Mo3Si on GaSb(001) by ML-r²SCAN → γ_int 1.53 J/m²
Ba7Se5Te2 [C2/c], at T = 300 K by ML-r2SCAN+rVV10 → κ_L (isotopically pure) 3.5 W/m·K
Li2SnTeS2 [Cmc21] by ML-r2SCAN+rVV10 → estimated band-gap energy 2.13 eV
O8Sr2Zr3 [C2/m], Li_{Sr} defect by ML-r2SCAN with HSE06 band edges (remark: further charges may be stable) → (+/0) level relative to the valence band maximum 0.90 eV
BaZnF4(010) (Cmc2_1)/Bi2O2Se(112) (I4/mmm) heterointerface by ML-r2SCAN+rVV10 with HSE06 band edges → valence-band edge of BaZnF4 above that of Bi2O2Se -3.90 eV
AsS6Sb3 [Pmc2_1] by ML-r2SCAN+rVV10 → estimated band-gap energy 1.04 eV
AsF7Pb [P1] by ML-r2SCAN+rVV10 → effective mass of electrons 1.18 m0
ZnS(110) (F-43m)/AgI(110) (F-43m) heterointerface by ML-r2SCAN+rVV10 with HSE06 band edges → valence-band edge of ZnS above that of AgI -0.59 eV
Ta [Im-3m], isolated Sn impurity by ML-r²SCAN → ΔH_sol (elemental solute reference) -0.36 eV
stack of two TaReSe4 monolayers by ML-r2SCAN+rVV10 (remark: this method failed a lab check) → separation work 0.350 J/m²
Zn2SnSiAs4 [I-4] by ML-r²SCAN → effective mass of electrons 0.090 m0
Ga0.875In0.125As/Al0.125In0.875As, strained to InP (110) by ML-HSE06 + spin-orbit coupling (remark: this method failed a lab check) → conduction-band edge of In0.875Al0.125As above that of In0.125Ga0.875As 0.10 eV
crystalline Nb3YN4/a-ZrO2 interface by ML-r²SCAN (remark: a learned potential made the glass) → unrelaxed work of separation 2.32 J/m²
Pt3Si/a-Al2O3 interface, with 7 interfacial O atoms per nm² by ML-r²SCAN (remark: a learned potential made the glass; this method failed a lab check) → WF_eff 6.08 eV
Sr0.5Ba0.5HfO3/AgNbO3, strained to KTaO3 (001) by an ML model of a dielectric-dependent hybrid + spin-orbit coupling (remark: this method failed a lab check) → valence-band edge of Ba0.5Sr0.5HfO3 above that of AgNbO3 -1.14 eV
GaSb0.5As0.5/In0.5Al0.5As0.375P0.625, strained to GaAs (001) by ML-HSE06 + spin-orbit coupling (remark: this method failed a lab check) → conduction-band edge of In0.5Al0.5As0.375P0.625 above that of GaAs0.5Sb0.5 0.01 eV
Sc [Im-3m], dilute Ir solute by ML-r²SCAN → ΔH_sol (elemental solute reference) -1.79 eV
CMnSr [P4/nmm] by ML-r²SCAN → average linear thermal expansion coefficient at 300 K 11.7 ×10⁻⁶ K⁻¹
stack of two GeO monolayers by ML-r2SCAN+rVV10 (remark: this method failed a lab check) → separation work 0.439 J/m²
Si-Zr-O-N glass (cation ratio Si:Zr = 84:16, N/(N+O) = 0.71) by ML-r2SCAN with HSE06's shift (remark: a learned potential made the glass; this method failed a lab check) → estimated E_Tauc 3.61 eV
Hf11Zr10 [I4/mmm] by ML-r²SCAN → ω_p 4.09 eV
O3Sr4 [I4_1/amd], (101) surface plane by ML-r²SCAN → workfunction 2.70 eV
Cl4Hg2I2S4Se [P2_13] by ML-r2SCAN+rVV10 → estimated band-gap energy 2.35 eV
silver containing dissolved thallium at 500 kelvin by ML-r²SCAN → GB segregation free energy -0.26 eV